Approximate values: calculated results with some random noise added.

The approximate HSE06 functional places the transition level above valence band (0/-1) for Cl on C's site next to a vacancy of C in 4H-SiC (P63mc) (remark: Cl_C–v_C(0) has rearranged away from the named sites; Cl_C–v_C(-1) has rearranged away from the named sites) at about 2.3 eV.
Property: top of the highest hop in which the guest moves; system: diffusion of aluminum-site zirconium via aluminum vacancies in corundum Al2O3 (-2 charge state); approximate r2SCAN value: about 2.38 eV.
Applied to Zn on Ga's site next to a vacancy of O in InGaZnO4 (P2/m, an ordered alloy), approximate HSE06 gives the transition level below conduction band (+1/-1) as about -0.09 eV.
With the approximate r2SCAN+rVV10 with HSE06 band edges functional, the conduction offset (film less substrate) for Mg4Ta2O9(0001) [P-3c1] grown on CdSe(0001)A [P63mc] works out to 2.6 eV.
Using approximate r2SCAN+rVV10 with HSE06 band edges, we find that the hole barrier from the lower sheet into the upper for monolayer PdSe2 stacked on monolayer PtSe2 (remark: this method failed a lab check: barrier for holes) is 0.10 eV.
For a system consisting of BaTe3(001) [P-421m] grown on CaGeN2(001) [I-42d], the approximate r2SCAN+rVV10 with HSE06 band edges valence offset (film less substrate) is about 0.35 eV.
Based on approximate r2SCAN+rVV10 with HSE06 band edges, the electron barrier from the lower sheet into the upper for monolayer SnSe2 stacked on monolayer BiTeI is estimated at about -0.4 eV.
[approximate PBE0] The metastable transition level above valence band (+5/+4) for hafnium incorporated on the indium sublattice next to carbon incorporated on the oxygen sublattice in bixbyite In2O3 (Ia-3, #206) (remark: the host may rearrange around C_O–Hf_In(+5); C_O–Hf_In(+5) may not be converged) is 2.71 eV.
We report the approximate r2SCAN lowest energy found relative to the nearest pair (charge +1, 4.56 Å apart) for tin incorporated on the zinc sublattice next to lithium incorporated on the zinc sublattice in wurtzite ZnO (P63mc, #186) as 0.2 eV.
With approximate HSE06, the transition level above valence band (0/-1) for a nitrogen interstitial defect next to chlorine incorporated on the carbon sublattice in 4H-SiC (P63mc, #186) is 2.33 eV.
Estimated segregation energy (from the interior of Si0.5Ge0.5) for Tl replacing Ge or Si at the interface between Si0.5Ge0.5 and the Si(110) substrate (0.6×10¹⁴ atoms/cm²) (remark: the alloy is an ordered stand-in) (approximate r2SCAN): 0.01 eV.
Approximate r2SCAN | diffusion of nickel-site rhenium via nickel vacancies in fcc Ni | vacancy formation energy | 1.48 eV
The electron barrier for Ge(110) contacted by Ti2N (remark: this method failed its lab check), according to approximate r2SCAN with HSE06 band edges, is about 0.85 eV.
The binding energy (positive if they attract) (between neutral defects) obtained with approximate HSE06 for a vacancy on the silicon sublattice next to sulfur incorporated on the oxygen sublattice in α-quartz SiO2 (P3221, #154) is about 6.73 eV.
For P on C's site next to Si on C's site in C (Fd-3m), the approximate HSE06 metastable transition level below conduction band (0/-1) is about 1.1 eV.
We report the approximate HSE06 migration barrier (along [0 0 1]) for interstitial phosphorus (P_i) diffusion in α-quartz GeO2 (+5 charge state) as about 2.19 eV.
